# Properties predicted by machine learning for materials that may not exist (not simulated directly)

Calculations on Y3Fe13B2 (P6/mmm) with ML-r²SCAN, quasi-harmonic to first order yield a mean linear thermal expansion coefficient at 300 K from r2SCAN of 10.1 ppm/K.

With ML-HSE06 + SOC, we obtain for the In0.5Ga0.5As/Ge0.875Sn0.125 heterojunction, strained to InP (001) (remark: this method failed a lab check) a conduction band offset Ec(Ge0.875Sn0.125) − Ec(In0.5Ga0.5As) of 0.03 eV.

Calculations on the (201) face of Ga3Al2ZnSi3 (C2) with an ML model of the study of adsorption in HSE06+D4 (starting from r²SCAN's structures) yield a ΔE_ads of O (HSE06-D4) of -1.26 eV.

Calculations on amorphous B41Si37Cu22 oxynitride with 58% N with ML-r²SCAN+rVV10 (remark: a learned potential made the glass) yield a modulus of elasticity of 113 GPa.

Calculations on P21/c SrNb2O6(101) on Fd-3m Fe(111), fit 3 with ML-r²SCAN+rVV10 (remark: this method failed a lab check) yield an ideal work of separation of 1.72 J m-2.

With ML-HSE06 hybrid DFT, we obtain for the Zn self-interstitial in BeZn3Se4 (Fm-3m) (remark: further charges may be stable) a trap level Et − Ev (+1/0) of 1.39 eV.

With ML-r²SCAN+rVV10 with HSE06 band edges, we obtain for Fm-3m ZrC(100) on Pmc21 AlGaN2(010) [wurtzite (10-10)] (remark: this method failed a lab check) a Schottky barrier to the conduction band of 2.17 eV.

Calculations on melt-quenched amorphous (Ta2O5)0.564(La2O3)0.255(SiO2)0.182 with ML-r²SCAN+rVV10 (remark: a learned potential made the glass) yield a volumetric mass density of 6.95 g/cm^3.

With ML-r2SCAN meta-GGA, we obtain for a neutral N vacancy in Ta4N5 (I4/m) (N-rich) an E_form of 2.82 eV.

With ML-RPBE, we obtain for the (100) face of hafnium(IV) carbide (Fm-3m) a DFT (RPBE) adsorption energy for N* of 0.14 eV.

Calculations on H on C's site in C11H11ClO3 (P21) with ML-DD-RSH-CAM (remark: further charges may be stable) yield a trap level Et − Ev (0/-1) of 3.41 eV.

Calculations on Ca5Ag6Si6 (Im-3m) with ML-r2SCAN meta-GGA yield a bulk elastic modulus of 70 GPa.

Calculations on CdAs2(100) [I4122] on an InOF(100) [Fddd] substrate with ML-r²SCAN+rVV10 (remark: this method failed a lab check) yield an ideal work of separation of 0.91 J m-2.

Calculations on Ta2C3Sn3 (Ibam) with ML-r2SCAN meta-GGA yield a predicted Eg of 0.00 eV.

With ML-HSE06 + SOC, we obtain for the AlP/In0.4375Ga0.5625As heterojunction, strained to AlSb (001) (remark: this method failed a lab check) a valence band offset Ev(AlP) − Ev(In0.4375Ga0.5625As) of -0.53 eV.

Calculations on Zr8AsS (C2/m) with ML-r2SCAN meta-GGA yield a bulk elastic modulus of 109 GPa.